{"formula": "ZnSe/GaSb0.4375P0.5625, strained to GaAs (001)", "xc": "ML-HSE06 + SOC", "remark": "this method failed a lab check", "band offset CBM(GaP0.5625Sb0.4375) − CBM(ZnSe) [eV]": 0.26}
{"formula": "Al0.3125In0.6875As/Al0.625Ga0.375As0.4375Sb0.5625, strained to Zn0.25Cd0.3125Mg0.4375S0.75Se0.25 (001)", "xc": "ML-HSE06 + SOC", "remark": "this method failed a lab check", "band offset CBM(Al0.625Ga0.375As0.4375Sb0.5625) − CBM(In0.6875Al0.3125As) [eV]": 0.52}
{"formula": "InP0.9375As0.0625/GaAs0.1875P0.1875Sb0.625, strained to InP (001)", "xc": "ML-HSE06 + SOC", "remark": "this method failed a lab check", "band offset CBM(GaAs0.1875P0.1875Sb0.625) − CBM(InAs0.0625P0.9375) [eV]": 0.34}
{"formula": "Ga0.0625In0.9375As/AlP, strained to In0.425Ga0.575As (110)", "xc": "ML-HSE06 + SOC", "remark": "this method failed a lab check", "band offset CBM(AlP) − CBM(In0.9375Ga0.0625As) [eV]": 0.44}
{"formula": "Sn0.125Ge0.875/Si0.21875Ge0.6875Sn0.09375, strained to Ge (110)", "xc": "ML-HSE06 + SOC", "remark": "this method failed a lab check", "band offset CBM(Si0.21875Ge0.6875Sn0.09375) − CBM(Ge0.875Sn0.125) [eV]": 0.15}
{"formula": "GaSb/Ga0.625Al0.375Sb, strained to InP (001)", "xc": "ML-HSE06 + SOC", "remark": "this method failed a lab check", "band offset CBM(Al0.375Ga0.625Sb) − CBM(GaSb) [eV]": 0.01}
{"formula": "InP0.3125As0.6875/Ga0.625In0.375As, strained to GaAs0.4375Sb0.5625 (110)", "xc": "ML-HSE06 + SOC", "remark": "this method failed a lab check", "band offset CBM(In0.375Ga0.625As) − CBM(InAs0.6875P0.3125) [eV]": -0.12}
{"formula": "Zn0.8125Mg0.1875Se/Al0.5625Ga0.4375As on InP(001)", "xc": "ML-HSE06 + SOC", "remark": "this method failed a lab check", "band offset CBM(Al0.5625Ga0.4375As) − CBM(Zn0.8125Mg0.1875Se) [eV]": 0.20}
{"formula": "GaAs/Al0.375Ga0.625As0.9375Sb0.0625, strained to GaAs (001)", "xc": "ML-HSE06 + SOC", "remark": "this method failed a lab check", "band offset CBM(Al0.375Ga0.625As0.9375Sb0.0625) − CBM(GaAs) [eV]": 0.28}
{"formula": "ZnTe/GaSb0.25As0.75, strained to GaAs0.625Sb0.375 (001)", "xc": "ML-HSE06 + SOC", "remark": "this method failed a lab check", "band offset CBM(GaAs0.75Sb0.25) − CBM(ZnTe) [eV]": -1.00}
{"formula": "Ga0.5In0.5As/Hg0.0625Mg0.9375S0.6875Te0.3125, strained to InP (001)", "xc": "ML-HSE06 + SOC", "remark": "this method failed a lab check", "band offset CBM(Hg0.0625Mg0.9375S0.6875Te0.3125) − CBM(In0.5Ga0.5As) [eV]": 0.92}
{"formula": "Sn0.125Si0.875/Ga0.8125In0.1875As, strained to InP (001)", "xc": "ML-HSE06 + SOC", "remark": "this method failed a lab check", "band offset CBM(In0.1875Ga0.8125As) − CBM(Si0.875Sn0.125) [eV]": 0.08}
{"formula": "InP0.8125As0.1875/InP0.4375As0.5625, strained to GaAs (001)", "xc": "ML-HSE06 + SOC", "remark": "this method failed a lab check", "band offset CBM(InAs0.5625P0.4375) − CBM(InAs0.1875P0.8125) [eV]": -0.16}
{"formula": "In0.3125Al0.6875As0.8125Sb0.1875/GaSb0.4375As0.5625, strained to InP (001)", "xc": "ML-HSE06 + SOC", "remark": "this method failed a lab check", "band offset CBM(GaAs0.5625Sb0.4375) − CBM(In0.3125Al0.6875As0.8125Sb0.1875) [eV]": -0.34}
{"formula": "In0.6875Ga0.3125As0.6875Sb0.3125/In0.75Al0.125Ga0.125As0.75Sb0.25, strained to InP (001)", "xc": "ML-HSE06 + SOC", "remark": "this method failed a lab check", "band offset CBM(In0.75Al0.125Ga0.125As0.75Sb0.25) − CBM(In0.6875Ga0.3125As0.6875Sb0.3125) [eV]": 0.06}
{"formula": "Ge0.90625Sn0.09375/In0.0625Ga0.9375As0.8125P0.1875 on AlP(001)", "xc": "ML-HSE06 + SOC", "remark": "this method failed a lab check", "band offset CBM(In0.0625Ga0.9375As0.8125P0.1875) − CBM(Ge0.90625Sn0.09375) [eV]": 0.31}
{"formula": "In0.4375Ga0.5625Sb/In0.375Al0.625Sb on InAs(001)", "xc": "ML-HSE06 + SOC", "remark": "this method failed a lab check", "band offset CBM(In0.375Al0.625Sb) − CBM(In0.4375Ga0.5625Sb) [eV]": 0.52}
{"formula": "InAs/In0.3125Al0.6875As0.875Sb0.125 on InP(110)", "xc": "ML-HSE06 + SOC", "remark": "this method failed a lab check", "band offset CBM(In0.3125Al0.6875As0.875Sb0.125) − CBM(InAs) [eV]": 0.82}
{"formula": "ZnTe0.0625Se0.9375/ZnSe, strained to InP (001)", "xc": "ML-HSE06 + SOC", "remark": "this method failed a lab check", "band offset CBM(ZnSe) − CBM(ZnSe0.9375Te0.0625) [eV]": 0.00}
{"formula": "Al0.5In0.5As/In0.25Ga0.75As0.25Sb0.75, strained to AlP0.3125Sb0.6875 (110)", "xc": "ML-HSE06 + SOC", "remark": "this method failed a lab check", "band offset CBM(In0.25Ga0.75As0.25Sb0.75) − CBM(In0.5Al0.5As) [eV]": 0.13}
{"formula": "GaSb0.9375As0.0625/Al0.5Ga0.5As0.25Sb0.75, strained to GaSb (110)", "xc": "ML-HSE06 + SOC", "remark": "this method failed a lab check", "band offset CBM(Al0.5Ga0.5As0.25Sb0.75) − CBM(GaAs0.0625Sb0.9375) [eV]": 0.25}
{"formula": "AlP0.1875As0.8125/In0.25Al0.75P0.8125Sb0.1875, strained to Al0.1875Ga0.8125As (001)", "xc": "ML-HSE06 + SOC", "remark": "this method failed a lab check", "band offset CBM(In0.25Al0.75P0.8125Sb0.1875) − CBM(AlAs0.8125P0.1875) [eV]": 0.00}
{"formula": "MgSe0.5S0.5/In0.0625Al0.9375P0.5625Sb0.4375, strained to GaAs (110)", "xc": "ML-HSE06 + SOC", "remark": "this method failed a lab check", "band offset CBM(In0.0625Al0.9375P0.5625Sb0.4375) − CBM(MgS0.5Se0.5) [eV]": -0.36}
{"formula": "In0.25Ga0.75As0.0625Sb0.9375/In0.25Ga0.75Sb on GaSb(001)", "xc": "ML-HSE06 + SOC", "remark": "this method failed a lab check", "band offset CBM(In0.25Ga0.75Sb) − CBM(In0.25Ga0.75As0.0625Sb0.9375) [eV]": 0.07}
{"formula": "Ga0.8125In0.1875P/In0.875Al0.125As0.3125P0.6875, strained to GaAs (001)", "xc": "ML-HSE06 + SOC", "remark": "this method failed a lab check", "band offset CBM(In0.875Al0.125As0.3125P0.6875) − CBM(In0.1875Ga0.8125P) [eV]": -0.32}
{"formula": "GaSb0.25As0.75/GaP0.0625As0.9375, strained to GaAs0.75P0.25 (001)", "xc": "ML-HSE06 + SOC", "remark": "this method failed a lab check", "band offset CBM(GaAs0.9375P0.0625) − CBM(GaAs0.75Sb0.25) [eV]": 0.00}
{"formula": "InSb0.0625P0.9375/AlSb0.1875As0.8125, strained to ZnSe (001)", "xc": "ML-HSE06 + SOC", "remark": "this method failed a lab check", "band offset CBM(AlAs0.8125Sb0.1875) − CBM(InP0.9375Sb0.0625) [eV]": 0.31}
{"formula": "AlP0.0625As0.9375/Al0.375Ga0.625As0.75P0.25, strained to GaAs (110)", "xc": "ML-HSE06 + SOC", "remark": "this method failed a lab check", "band offset CBM(Al0.375Ga0.625As0.75P0.25) − CBM(AlAs0.9375P0.0625) [eV]": 0.25}
{"formula": "In0.25Ga0.75As/CdS0.8125Se0.0625Te0.125 on In0.125Ga0.875As(001)", "xc": "ML-HSE06 + SOC", "remark": "this method failed a lab check", "band offset CBM(CdS0.8125Se0.0625Te0.125) − CBM(In0.25Ga0.75As) [eV]": -0.23}
{"formula": "MgTe0.3125Se0.6875/GaSb, strained to In0.0625Ga0.9375Sb (001)", "xc": "ML-HSE06 + SOC", "remark": "this method failed a lab check", "band offset CBM(GaSb) − CBM(MgSe0.6875Te0.3125) [eV]": -0.44}
{"formula": "Ga0.125Al0.875Sb/In0.6875Al0.3125As0.75Sb0.25, strained to GaSb (001)", "xc": "ML-HSE06 + SOC", "remark": "this method failed a lab check", "band offset CBM(In0.6875Al0.3125As0.75Sb0.25) − CBM(Al0.875Ga0.125Sb) [eV]": -0.95}
{"formula": "Ga0.6875In0.3125As/Al0.75In0.25As, strained to GaAs0.875P0.125 (001)", "xc": "ML-HSE06 + SOC", "remark": "this method failed a lab check", "band offset CBM(In0.25Al0.75As) − CBM(In0.3125Ga0.6875As) [eV]": 0.41}